Surrogate-model predictions

crystal, space group, case, method, remark, result
4H-SiC, P63mc, Mg on C's site next to Zr on Si's site, surrogate HSE06, shallow levels aren't counted, ε(3+/2+) − Ev 0.03 eV
baddeleyite-type HfO₂, -, Te_{O}–Oᵢ complex, estimated HSE06, shallow levels aren't counted, ε(2+/0) − Ev 2.44 eV
ZB InP, -, As_{In}–Oᵢ complex, estimated HSE06, shallow levels aren't counted, ε(1+/0) − Ev 0.78 eV
alpha-Al2O3, R-3c, Hf on Al's site next to Y on Al's site, surrogate HSE06, shallow levels aren't counted, ε(1−/2−) − Ev 7.95 eV
beta-Ga2O3, C2/m, C on O's site next to interstitial O, ML-predicted HSE06, shallow levels aren't counted, ε(0/2−) − Ev 3.79 eV
monoclinic ZrO₂, P2₁/c, Zr_{O}–Liᵢ complex, ML-HSE06, shallow levels aren't counted, ε(5+/3+) − Ev 2.92 eV
ordered Hf₀.₅Zr₀.₅O₂, Pc, "Sc_{Hf}–W_{Zr} complex, compositionally ordered alloy", ML-HSE06, shallow levels aren't counted, ε(1−/2−) − Ev 4.93 eV
alpha-quartz SiO2, P3221, vacancy of Si next to interstitial Cu, estimated HSE06, shallow levels aren't counted, ε(1+/0) − Ev 2.57 eV
diamond-cubic Ge, Fd-3m, Bi on Ge's site next to interstitial K, ML-predicted HSE06, shallow levels aren't counted, ε(2+/0) − Ev 0.62 eV
cubic BN, -, Ca_{B}–v_{N} complex, ML-estimated HSE06, shallow levels aren't counted, ε(2+/1+) − Ev 1.42 eV